Task: estimate the ML-r2SCAN with HSE06 band edges result for interstitial Sc (Sc_i) in SrSc2Se4 (space group #227) (growth conditions giving the lowest defect formation energy) (remark: further charges may be stable).
Answer: formation energy ΔE_f with the Fermi level at the center of the bandgap 0.23 eV